Formula & Space group & Theory & Remark & Result \\
\hline
La6Mg5Ag & Cmmm & ML-r2SCAN & - & estimated electronic band gap 0.00 eV \\
F-43m NbFeSb(110) on P42/mnm SnO2(101) & - & ML-r2SCAN+rVV10 & this method failed a lab check & work of separation 2.64 J m⁻² \\
Sn(100)–ZnF2(100) (rutile structure) interface & - & ML-r2SCAN+rVV10 with HSE06 band edges & - & electron Schottky barrier 0.51 eV \\
Y3ScGeTe3S5 & I-4 & ML-optB88-vdW & - & estimated electronic band gap 0.84 eV \\